Properties predicted by machine learning for known or invented materials (not calculations).

With ML-r2SCAN+U, we obtain for Na2NiCrF7 (space group Imma) a high-frequency edge of the phonon DOS of 648 cm⁻¹. Calculations on GaNiTcO6 (space group P42nm) with ML-r2SCAN+U yield a high-frequency edge of the phonon DOS of 820 cm⁻¹. With ML-r²SCAN, we obtain for orthorhombic SrLaAl3O7 (space group Cmm2, #35) a high-frequency edge of the phonon DOS of 967 cm⁻¹. With ML-r²SCAN, we obtain for Cu3Se (space group P63/mmc) a high-frequency edge of the phonon DOS of 225 cm⁻¹. With ML-r2SCAN+U, we obtain for triclinic Sr2Hf3O8 (space group P-1, #2) a high-frequency edge of the phonon DOS of 709 cm⁻¹. Calculations on tetragonal Th4As3Au3C6 (space group I-4m2, #119) with ML-r²SCAN yield a high-frequency edge of the phonon DOS of 1377 cm⁻¹. Calculations on tetragonal SrHfN2 (space group P4/nmm, #129) with ML-r²SCAN yield a high-frequency edge of the phonon DOS of 844 cm⁻¹. With ML-r2SCAN+rVV10, we obtain for hexagonal silver aluminum telluride (space group P-6m2, #187) a high-frequency edge of the phonon DOS of 349 cm⁻¹. Calculations on cubic Ba2ScAs (space group Fm-3m, #225) with ML-r2SCAN+rVV10 yield a high-frequency edge of the phonon DOS of 201 cm⁻¹. Calculations on rhombohedral beryllium diphosphide (space group R3m, #160) with ML-r2SCAN+rVV10 yield a high-frequency edge of the phonon DOS of 681 cm⁻¹. With ML-r²SCAN, we obtain for tetragonal Ag3Au4Ga (space group I4/mmm, #139) a high-frequency edge of the phonon DOS of 168 cm⁻¹. Calculations on monoclinic Cs2Cu3TiF12 (space group P2_1/c, #14) with ML-r²SCAN yield a high-frequency edge of the phonon DOS of 662 cm⁻¹. Calculations on orthorhombic Ba3SrO4 (space group Cmmm, #65) with ML-r2SCAN+rVV10 yield a high-frequency edge of the phonon DOS of 438 cm⁻¹. Calculations on trigonal gallium vanadate (space group P3_121, #152) with ML-r²SCAN yield a high-frequency edge of the phonon DOS of 1011 cm⁻¹. With ML-r2SCAN+rVV10, we obtain for tetragonal NaBaPoBr (space group P4/nmm, #129) a high-frequency edge of the phonon DOS of 184 cm⁻¹. Calculations on CuH10N10V2O2Br (space group C2) with ML-r2SCAN+rVV10 yield a high-frequency edge of the phonon DOS of 3581 cm⁻¹. With ML-r2SCAN+rVV10, we obtain for triclinic Sr6TeSeO10 (space group P1, #1) a high-frequency edge of the phonon DOS of 692 cm⁻¹. With ML-r²SCAN, we obtain for hexagonal Hf4GeC3 (space group P6_3/mmc, #194) a high-frequency edge of the phonon DOS of 668 cm⁻¹. Calculations on tetragonal Y7Al8Fe7NiO (space group P4/nmm, #129) with ML-r²SCAN yield a high-frequency edge of the phonon DOS of 406 cm⁻¹. Calculations on tetragonal In10Te6S9 (space group P-4m2, #115) with ML-r²SCAN yield a high-frequency edge of the phonon DOS of 345 cm⁻¹. Calculations on tetragonal Ta5Sb3As3C (space group P4/mbm, #127) with ML-r²SCAN yield a high-frequency edge of the phonon DOS of 635 cm⁻¹. Calculations on monoclinic AmMo(PO4)2 (space group C2/m, #12) with ML-r2SCAN+U yield a high-frequency edge of the phonon DOS of 1211 cm⁻¹. With ML-r2SCAN+rVV10, we obtain for tetragonal BaSr4Te5 (space group I4/mmm, #139) a high-frequency edge of the phonon DOS of 164 cm⁻¹. With ML-r²SCAN, we obtain for monoclinic TaSbO5 (space group C2/c, #15) a high-frequency edge of the phonon DOS of 990 cm⁻¹. With ML-r²SCAN, we obtain for K3Tl2PO2F6 (space group P3m1) a high-frequency edge of the phonon DOS of 1042 cm⁻¹. Calculations on orthorhombic Hf5Ag4 (space group Fmm2, #42) with ML-r²SCAN yield a high-frequency edge of the phonon DOS of 178 cm⁻¹. Calculations on monoclinic CaZn3Te4 (space group C2, #5) with ML-r²SCAN yield a high-frequency edge of the phonon DOS of 238 cm⁻¹. With ML-r2SCAN+rVV10, we obtain for monoclinic FrK4Er2Ag3Sn2Te9 (space group P2_1/c, #14) a high-frequency edge of the phonon DOS of 173 cm⁻¹. Calculations on cubic ZnMnFe4O8 (space group F-43m, #216) with ML-r2SCAN+U yield a high-frequency edge of the phonon DOS of 643 cm⁻¹. Calculations on monoclinic Cs3Dy2Br9 (space group Cm, #8) with ML-r2SCAN+rVV10 yield a high-frequency edge of the phonon DOS of 210 cm⁻¹. Calculations on orthorhombic cadmium thiogallate (space group Pnma, #62) with ML-r²SCAN yield a high-frequency edge of the phonon DOS of 410 cm⁻¹. Calculations on NaAlP2S6 (space group P-31c) with ML-r²SCAN yield a high-frequency edge of the phonon DOS of 627 cm⁻¹.